crystal	method	remark	ΔE_c (barrier for electrons) [eV]
a-Sn2Nb2O9/4H-SiC stack	ML-r²SCAN with hybrid band edges	a learned potential made the glass; this method failed a lab check	-0.5
a-BYO3/ML WSe2 stack	ML-r²SCAN with hybrid band edges	a learned potential made the glass; this method failed a lab check	2.5
amorphous Ga1O1.29N0.14 on InP	ML-r²SCAN with hybrid band edges	a learned potential made the glass; this method failed a lab check	0.5
a-BPO4/GaN stack	ML-r²SCAN with hybrid band edges	a learned potential made the glass; this method failed a lab check	4.9
a-Tm0.7Ca0.3O1.35/4H-SiC stack	ML-r²SCAN with hybrid band edges	a learned potential made the glass; this method failed a lab check; 4f levels left out	-0.2
amorphous Si0.8Sc0.2O1.9 on 4H-SiC	ML-r²SCAN with hybrid band edges	a learned potential made the glass; this method failed a lab check	2.7
a-Sc0.6Si0.4O1.7/ML WS2 stack	ML-r²SCAN with hybrid band edges	a learned potential made the glass; this method failed a lab check	2.2
a-LaTmO3/4H-SiC stack	ML-r²SCAN with hybrid band edges	a learned potential made the glass; this method failed a lab check; 4f levels left out	0.1
a-HfTiO4/ML MoS2 stack	ML-r²SCAN with hybrid band edges	a learned potential made the glass; this method failed a lab check	1.1
a-Sr0.7Si0.3O1.3/4H-SiC stack	ML-r²SCAN with hybrid band edges	a learned potential made the glass; this method failed a lab check	0.6
a-GeO0.8N0.8/3C-SiC stack	ML-r²SCAN with hybrid band edges	a learned potential made the glass; this method failed a lab check	0.5
amorphous Sr0.7In0.3O1.15 on Ge	ML-r²SCAN with hybrid band edges	a learned potential made the glass; this method failed a lab check	1.0
a-Sc0.9Si0.1O1.55/ML MoTe2 stack	ML-r²SCAN with hybrid band edges	a learned potential made the glass; this method failed a lab check	2.3
a-Hf0.8P0.2O1.9/4H-SiC stack	ML-r²SCAN with hybrid band edges	a learned potential made the glass; this method failed a lab check	1.4
a-Zr0.9Ta0.1O2.05/InGaSb2 stack	ML-r²SCAN with hybrid band edges	a learned potential made the glass; this method failed a lab check	2.4
a-Ta0.5Ti0.5O1.64N0.41/GaN stack	ML-r²SCAN with hybrid band edges	a learned potential made the glass; this method failed a lab check	0.5